formula	method	remark	barrier height ΦBn [eV]
vanadium on a c-BN(110) substrate	ML-r2SCAN with HSE06 band edges	this method failed a lab check	3.17
RuSb on a zinc oxide (0001) substrate	ML-r2SCAN with HSE06 band edges	this method failed a lab check	-0.51
Mo3Ge on a zinc telluride (001) substrate	ML-r2SCAN with HSE06 band edges	this method failed a lab check	1.37
LaRu2 on ZnS(001)	ML-r2SCAN with HSE06 band edges	this method failed a lab check	0.77
TaPt3 on ZnTe(110)	ML-r2SCAN with HSE06 band edges	this method failed a lab check	1.13
LaRh2 on a gallium antimonide (110) substrate	ML-r2SCAN with HSE06 band edges	this method failed a lab check	0.31
ScRe2 on Ge(111)	ML-r2SCAN with HSE06 band edges	this method failed a lab check	0.42
CaMg2 on SiGe(001)	ML-r2SCAN with HSE06 band edges	this method failed a lab check	0.35
barium monosilicide on a zinc oxide (0001) substrate	ML-r2SCAN with HSE06 band edges	this method failed a lab check	-0.77
trimolybdenum silicide on an α-Ga2O3(11-20) substrate	ML-r2SCAN with HSE06 band edges	this method failed a lab check	0.41
TiRu on a β-Ga2O3(001) substrate	ML-r2SCAN with HSE06 band edges	this method failed a lab check	-0.06
HfRh3 on ZnS(001)	ML-r2SCAN with HSE06 band edges	this method failed a lab check	1.01
HfIr3 on a silicon(111) substrate, with Li segregated at the interface	ML-r2SCAN with HSE06 band edges	this method failed a lab check	0.57
HfNi2Ga on an AlGaAs2(001) substrate	ML-r2SCAN with HSE06 band edges	this method failed a lab check	0.81
Au2Ga on InAlAs2(001)	ML-r2SCAN with HSE06 band edges	this method failed a lab check	0.72
Ti3Cu4 on a gallium nitride (000-1) substrate	ML-r2SCAN with HSE06 band edges	this method failed a lab check	0.54
copper disulfide on an InGaP2(110) substrate	ML-r2SCAN with HSE06 band edges	this method failed a lab check	0.83
Sc3In on a gallium arsenide (001) substrate	ML-r2SCAN with HSE06 band edges	this method failed a lab check	0.27
titanium phosphide on a c-BN(001) substrate	ML-r2SCAN with HSE06 band edges	this method failed a lab check	3.21
Au2Pb on GaAs(001)	ML-r2SCAN with HSE06 band edges	this method failed a lab check	0.81
Er5Ga3 on a germanium(111) substrate	ML-r2SCAN with HSE06 band edges	this method failed a lab check; 4f levels left out	0.37
HfZn2 on 3C-SiC(110)	ML-r2SCAN with HSE06 band edges	this method failed a lab check	0.51
MoRh3 on a 4H-SiC(000-1) substrate	ML-r2SCAN with HSE06 band edges	this method failed a lab check	1.22
Ti5Sn3 on a silicon(111) substrate, with As segregated at the interface	ML-r2SCAN with HSE06 band edges	this method failed a lab check	0.34